Machine-learning estimates, not calculations

Crystal  Symmetry  Case  Theory  Result
Ge  -  pair made of N in an interstitial position and a substitutional Bi atom  ML-estimated HSE06 hybrid DFT  pair binding energy (neutral pair from neutral constituents, isolated defects minus complex) 0.95 eV
β-Si3N4  P63/m  Hf on Si's site next to Re on Si's site  ML-HSE06 hybrid DFT  pair binding energy (neutral pair from neutral constituents, isolated defects minus complex) 0.41 eV
gallium nitride GaN  -  pair made of Li in an interstitial position and Co in an interstitial position  ML-predicted HSE06 hybrid DFT  pair binding energy (neutral pair from neutral constituents, isolated defects minus complex) -0.18 eV
monoclinic HfO₂  P2₁/c  pair made of N replacing O and Lu replacing Hf  surrogate HSE06 hybrid DFT  pair binding energy ((Lu_Hf-N_O)[+5] formed from Lu_Hf[0] + N_O[+5], isolated defects minus complex) 1.25 eV
MgO  Fm-3m  C on O's site next to Te on O's site  estimated HSE06 hybrid DFT  pair binding energy ((C_O-Te_O)[+2] formed from C_O[+2] + Te_O[0], isolated defects minus complex) 2.24 eV
4H-SiC  P63mc  B on Si's site next to interstitial F  ML-predicted HSE06 hybrid DFT  pair binding energy (Fermi level in the middle of the gap, isolated defects minus complex) 0.66 eV
α-SnO  P4/nmm  pair made of P replacing O and Li replacing Sn  ML-predicted HSE06 hybrid DFT  pair binding energy (Fermi level at the valence band maximum, isolated defects minus complex) 1.06 eV
hafnium zirconium oxide HfZrO₄  Pc  pair made of Sr replacing Hf and C replacing Zr, chemically ordered alloy  ML-predicted HSE06 hybrid DFT  pair binding energy (neutral pair from neutral constituents, isolated defects minus complex) 2.01 eV
ceria (CeO₂)  Fm-3m  pair made of Cl in an interstitial position and Sc replacing Ce  ML-estimated HSE06 hybrid DFT  pair binding energy ((Sc_Ce-Clᵢ)[+1] formed from Sc_Ce[0] + Clᵢ[+1], isolated defects minus complex) 1.15 eV
alpha-Al₂O₃  -  pair made of Zn replacing Al and Cd replacing Al  surrogate HSE06 hybrid DFT  pair binding energy ((Cd_Al-Zn_Al)[−1] formed from Cd_Al[0] + Zn_Al[−1], isolated defects minus complex) 0.27 eV
aluminum nitride AlN  -  pair made of Cl in an interstitial position and Be replacing Al  estimated HSE06 hybrid DFT  pair binding energy ((Be_Al-Clᵢ)[0] formed from Be_Al[−1] + Clᵢ[+1], isolated defects minus complex) 1.8 eV
monoclinic ZrO2  P21/c  Si on Zr's site next to W on Zr's site  ML-estimated HSE06 hybrid DFT  pair binding energy (Fermi level at the host's own trapped hole's level, isolated defects minus complex) 0.26 eV
alpha-quartz GeO₂  -  pair made of Sn replacing Ge and P replacing O  estimated HSE06 hybrid DFT  pair binding energy ((P_O-Sn_Ge)[+2] formed from P_O[+2] + Sn_Ge[0], isolated defects minus complex) 0.97 eV
cubic Y₂O₃  -  pair made of an Y vacancy and Ag replacing Y  surrogate HSE06 hybrid DFT  pair binding energy ((Ag_Y-V_Y)[−3] formed from Ag_Y[−1] + V_Y[−2], isolated defects minus complex) 0.71 eV
BN  F-43m  pair made of Ga replacing N and Cl replacing N  ML-HSE06 hybrid DFT  pair binding energy (Fermi level at the valence band maximum, isolated defects minus complex) -1.74 eV
beta-Ga2O3  C2/m  Sc on Ga's site next to Zn on Ga's site  estimated HSE06 hybrid DFT  pair binding energy ((Sc_Ga-Zn_Ga)[+1] formed from Sc_Ga[0] + Zn_Ga[+1], isolated defects minus complex) 0.05 eV
quartz (SiO₂)  P3₂21  pair made of C in an interstitial position and S replacing O  ML-predicted HSE06 hybrid DFT  pair binding energy ((S_O-Cᵢ)[−2] formed from S_O[0] + Cᵢ[−2], isolated defects minus complex) 0.99 eV
C  Fd-3m  Mg on C's site next to interstitial Co  ML-HSE06 hybrid DFT  pair binding energy (neutral pair from neutral constituents, isolated defects minus complex) 5.14 eV
HfSiO4  I41/amd  La on Si's site next to interstitial Ni  ML-predicted HSE06 hybrid DFT  pair binding energy (neutral pair from neutral constituents, isolated defects minus complex) 3.13 eV
cassiterite (SnO₂)  -  pair made of F replacing O and C replacing O  estimated HSE06 hybrid DFT  pair binding energy ((C_O-F_O)[0] formed from C_O[−1] + F_O[+1], isolated defects minus complex) 0.72 eV
wurtzite ZnO  P63mc  Ga on O's site next to interstitial Li  surrogate HSE06 hybrid DFT  pair binding energy (neutral pair from neutral constituents, isolated defects minus complex) 2.37 eV
diamond cubic Si  Fd-3m  P on Si's site next to interstitial Mn  ML-estimated HSE06 hybrid DFT  pair binding energy (Fermi level in the middle of the gap, isolated defects minus complex) -0.28 eV
2H-WSe₂  -  pair made of Ni in an interstitial position and Ti replacing W  ML-estimated HSE06 hybrid DFT  pair binding energy ((Ti_W-Niᵢ)[0] formed from Ti_W[−1] + Niᵢ[+1], isolated defects minus complex) 0.79 eV
rutile (TiO₂)  -  pair made of Mg replacing Ti and Hf replacing Ti  ML-estimated HSE06 hybrid DFT  pair binding energy (Fermi level in the middle of the gap, isolated defects minus complex) -0.05 eV